Estimated by a model fitted to DFT

Within surrogate r2SCAN+rVV10, a cubic YPt$_{3}$(110)/tetragonal AuI(001) stack (remark: this method failed a lab check: work of separation) is found to have a work of separation of 1.06 J/m².